Approximate values: calculated results with some random noise added.

Note that the approximate r²SCAN maximum E$_{saddle}$ among steps that move the dopant for Ti migration by the vacancy mechanism in HfO2 (Pca21, polar orthorhombic, on Hf's site, paired with a vacancy of Hf, charge -4) is about 1.78 eV.
The entry for $\mathrm{V_{O}}$-mediated $\mathrm{N_{O}}$ diffusion in TiO$_{2}$ (P4$_{2}$/mnm, rutile, 1+ charge state) (remark: The test that the top is a first-order saddle didn't settle) records the approximate r²SCAN maximum E$_{saddle}$ among steps that move the dopant as about 1.37 eV.
Approximate r²SCAN | $\mathrm{V_{Co}}$-mediated $\mathrm{Pd_{Co}}$ diffusion in CoSi$_{2}$ (Fm$\bar{3}$m, fluorite-type) | maximum E$_{saddle}$ among steps that move the dopant | 2.88 eV
In this work, the maximum E$_{saddle}$ among steps that move the dopant for Mg migration by the vacancy mechanism in CdTe (F-43m, zinc-blende, on Cd's site, paired with a vacancy of Cd, charge -2) at the approximate r²SCAN level is 0.8 eV.
The approximate r²SCAN maximum E$_{saddle}$ among steps that move the dopant for $\mathrm{V_{N}}$-mediated $\mathrm{F_{N}}$ diffusion in TaN (P$\bar{6}$m2, WC-type) is 0.8 eV.
For reference, the approximate HSE06 maximum E$_{saddle}$ among steps that move the dopant for $\mathrm{V_{Ga}}$-mediated $\mathrm{Be_{Ga}}$ diffusion in GaAs (F$\bar{4}$3m, zinc-blende, 4- charge state) (remark: The guest and the vacancy have formal charges of one sign, so they may repel, and be kept together only by the definition) is 2.37 eV.
The approximate r²SCAN prediction for the maximum E$_{saddle}$ among steps that move the dopant of $\mathrm{V_{F}}$-mediated $\mathrm{O_{F}}$ diffusion in YF$_{3}$ (Pnma, orthorhombic, neutral charge state) is about 0.5 eV.
At the approximate r²SCAN level, the maximum E$_{saddle}$ among steps that move the dopant for $\mathrm{V_{Y}}$-mediated $\mathrm{Si_{Y}}$ diffusion in YOF (R$\bar{3}$m, rhombohedral, 2- charge state) is 1.98 eV.
With the approximate HSE06 functional, the maximum E$_{saddle}$ among steps that move the dopant for $\mathrm{V_{B}}$-mediated $\mathrm{Be_{B}}$ diffusion in BN (F$\bar{4}$3m, zinc-blende, 4- charge state) (remark: The guest and the vacancy have formal charges of one sign, so they may repel, and be kept together only by the definition) works out to about 2.84 eV.
The approximate r²SCAN prediction for the maximum E$_{saddle}$ among steps that move the dopant of Y migration by the vacancy mechanism in In2O3 (Ia-3, bixbyite, on In's site, paired with a vacancy of In, charge -3) is about 3.08 eV.
The approximate r²SCAN result for the maximum E$_{saddle}$ among steps that move the dopant of Co migration by the vacancy mechanism in TaC (Fm-3m, rock-salt, on Ta's site, paired with a vacancy of Ta) (remark: The search reached its limit of time before it had tried every likely hop, so a lower path is likelier than usual; The lowest form has the vacancy as far from the guest as the definition allows, so they may repel, and be kept together only by the definition) is 0.74 eV.
In approximate HSE06, the maximum E$_{saddle}$ among steps that move the dopant associated with Cl migration by the vacancy mechanism in GeO2 (P42/mnm, rutile, on O's site, paired with a vacancy of O, charge +1) is 2.99 eV.
Turning to Sc migration by the vacancy mechanism in TiO2 (I41/amd, anatase, on Ti's site, paired with a vacancy of Ti, charge -5) (remark: The guest and the vacancy have formal charges of one sign, so they may repel, and be kept together only by the definition), the approximate HSE06 maximum E$_{saddle}$ among steps that move the dopant amounts to about 2.78 eV.
Here the maximum E$_{saddle}$ among steps that move the dopant for $\mathrm{V_{Ti}}$-mediated $\mathrm{Sc_{Ti}}$ diffusion in TiO$_{2}$ (I4$_{1}$/amd, anatase, 5- charge state) (remark: The guest and the vacancy have formal charges of one sign, so they may repel, and be kept together only by the definition) is given by approximate HSE06 as 2.6 eV.
Result for $\mathrm{V_{O}}$-mediated $\mathrm{N_{O}}$ diffusion in HfSiO$_{4}$ (I4$_{1}$/amd, zircon-type, 1+ charge state) (remark: In r2SCAN a form with the empty site further from the guest, or the host further rearranged, lies up to 0.4 eV below the lowest compact form), approximate HSE06 level, maximum E$_{saddle}$ among steps that move the dopant: 1.72 eV.
Approximate r²SCAN predicts the maximum E$_{saddle}$ among steps that move the dopant for Al migration by the vacancy mechanism in Nb (Im-3m, bcc, on Nb's site, paired with a vacancy of Nb) to be about 1.34 eV.
